Estimates, from a fitted model

# ML-estimated band gap [electron-volts]; ML-estimated thermal conductivity [W/(m K)]; ML-estimated ion-clamped dielectric constant
CuBiO0.1S0.9Cl2 (Cmcm) | 1.3, 0.74, 7.6
NaGeAsS$_4$ (No. 58) | 2.4, 1.2, 5.1
Rb$_4$Sm$_3$CdSb$_2$Br$_{21}$ | 3.0, 0.30, 3.60
NaAl0.09Ga0.91O2 | 4.7, 5.3, 2.71
K2TaAgTe4 | 1.5, 0.66, 5.8
ZrHg$_3$Se$_2$H$_6$ | 1.9, 1.1, 7.2
Cu$_{0.9}$Zn$_{0.1}$AsO$_{5.5}$H$_4$ | 3.4, 2.5, 2.78
Ag$_2$Mo$_{0.4}$W$_{0.6}$O$_4$ | 3.2, 0.72, 4.32
KSb(TeSe3)2 | 1.4, 0.59, 10.0
Lu$_6$Ti$_3$Zn$_3$MgO$_{19}$ | 3.6, 2.4, 4.28
HgIn$_4$Sb$_4$S | 0.19, 1.6, 13.8
Te$_{12}$Tl$_3$CuNb$_2$ | 0.38, 0.63, 14.5
GdAgCd$_{0.9}$Zn$_{0.1}$P$_2$ | 1.0, 1.6, 13.0
Rb$_{1.54}$Cu$_{0.8}$Ti$_{7.2}$O$_{16}$ | 2.3, 2.2, 4.60
CsGd5PbO9 | 3.9, 1.2, 4.37
K$_4$PbCl$_6$ | 4.3, 0.69, 2.78
Ca$_3$Ta$_2$O$_8$ | 4.8, 2.5, 3.83
CaClBr | 6.9, 1.8, 2.91
aragonite-type praseodymium orthoborate | 5.8, 2.7, 3.55
BaSm$_6$Mn$_2$S$_3$O$_9$ | 2.5, 1.8, 4.89
HTa3(TeO6)2 | 3.8, 1.6, 4.51
Li$_{0.95}$Cs$_{0.05}$F | 12.3, 5.6, 1.93
MnNd$_2$ZnO$_6$ (No. 14) | 2.1, 2.3, 5.2
Fe$_{1.51}$Si$_{1.49}$O$_4$ | 3.5, 3.4, 3.09